Estimates from a network trained on simulations

Ag₂SiO₃ in #19, neutral O vacancy (VO), O-rich limit | ML-HSE06 | energy of formation: 3.49 eV
KLi2PSe4 in I-42m, neutral K vacancy, K-rich | ML-r2SCAN+rVV10 | energy of formation: 4.14 eV
Sn₄Al₆Mn₂Ca₃Sr₆ in #71, neutral Al vacancy (VAl), Al-rich limit | ML-r2SCAN | energy of formation: 1.45 eV
CsAgPt3Se4 in P6/mmm, neutral Ag vacancy, Ag-rich | ML-r2SCAN+rVV10 | energy of formation: 0.45 eV
La₂WAs₃ (lanthanum tungsten arsenide) in #12, neutral As vacancy (VAs), As-rich limit | ML-r2SCAN | energy of formation: 2.68 eV
La₅PdTe₄ (lanthanum palladium telluride) in #139, neutral Te vacancy (VTe), Te-rich limit | ML-r2SCAN | energy of formation: 4.30 eV
intermetallic TbScZnAl in #216, neutral Tb vacancy (VTb), Tb-rich limit | ML-r2SCAN | energy of formation: 2.00 eV
Pb2ThS4 in I-42d, neutral S vacancy, S-rich | ML-r2SCAN+rVV10 | energy of formation: 3.06 eV
ScFeBi₂O₆ (scandium iron bismuth oxide) in #31, neutral Sc vacancy (VSc), Sc-rich limit | ML-r2SCAN | energy of formation: 11.59 eV
YPd2Ga2 in I4/mmm, neutral Y vacancy, Y-rich | ML-r2SCAN | energy of formation: 3.80 eV
TaFe₂B (tantalum iron boride) in #63, neutral Ta vacancy (VTa), Ta-rich limit | ML-r2SCAN | energy of formation: 4.10 eV
intermetallic LaPdNb₅ in #123, neutral Nb vacancy (VNb), Nb-rich limit | ML-PBEsol | energy of formation: 1.81 eV
LiAl₃S₄ (lithium aluminum sulfide) in #148, neutral Al vacancy (VAl), Al-rich limit | ML-r2SCAN+rVV10 | energy of formation: 0.95 eV
Sr3GeO in Imma, neutral O vacancy, O-rich | ML-r2SCAN | energy of formation: 7.11 eV
intermetallic Y₃₂Ga₂₄Ag₇Pt in #123, neutral Ag vacancy (VAg), Ag-rich limit | ML-r2SCAN | energy of formation: 0.62 eV
NaScS2 in R-3m, neutral S vacancy, S-rich | ML-r2SCAN | energy of formation: 4.73 eV
BaLaFeHfO6 in Pc, neutral O vacancy, O-rich | ML-r2SCAN | energy of formation: 5.03 eV
CsYZnTe₃ (cesium yttrium zinc telluride) in #63, neutral Te vacancy (VTe), Te-rich limit | ML-r2SCAN+rVV10 | energy of formation: 2.93 eV
Hf₅InSb₃ (hafnium indium antimonide) in #193, neutral Hf vacancy (VHf), Hf-rich limit | ML-r2SCAN | energy of formation: 0.77 eV
BiGaTi₂S₆ (bismuth gallium titanium sulfide) in #11, neutral S vacancy (VS), S-rich limit | ML-r2SCAN | energy of formation: 2.14 eV
Mn₇Se₈ (manganese selenide) in #12, neutral Mn vacancy (VMn), Mn-rich limit | ML-r2SCAN | energy of formation: 1.61 eV
Cs₂Te₂S in #4, neutral S vacancy (VS), S-rich limit | ML-r2SCAN+rVV10 | energy of formation: 1.18 eV
Os3Ga2Ge3 in P-4n2, neutral Ga vacancy, Ga-rich | ML-r2SCAN | energy of formation: 2.64 eV
Ag₃SbS₄ in #121, neutral Sb vacancy (VSb), Sb-rich limit | ML-r2SCAN | energy of formation: 3.13 eV
Au₄RhGa₅Zr₅La₂ in #43, neutral Zr vacancy (VZr), Zr-rich limit | ML-r2SCAN | energy of formation: 2.46 eV
Re3C2 in P63/mmc, neutral Re vacancy, Re-rich | ML-r2SCAN | energy of formation: 3.95 eV
La₁₂Ca₁₂As₉C₂O₁₀ in #139, neutral O vacancy (VO), O-rich limit | ML-r2SCAN | energy of formation: 6.87 eV
LiPr₄PtO₈ (lithium praseodymium platinum oxide) in #65, neutral O vacancy (VO), O-rich limit | ML-r2SCAN | energy of formation: 2.76 eV
Ca₂ErRhO₆ (calcium erbium rhodium oxide) in #14, neutral O vacancy (VO), O-rich limit | ML-r2SCAN | energy of formation: 2.82 eV
NiZr₄Sb₅ (nickel zirconium antimonide) in #115, neutral Sb vacancy (VSb), Sb-rich limit | ML-r2SCAN | energy of formation: 2.01 eV
intermetallic Y₃ZnGa₂ in #63, neutral Ga vacancy (VGa), Ga-rich limit | ML-r2SCAN | energy of formation: 2.29 eV
Pa2Np2S7 in Cm, neutral S vacancy, S-rich | ML-r2SCAN | energy of formation: 3.95 eV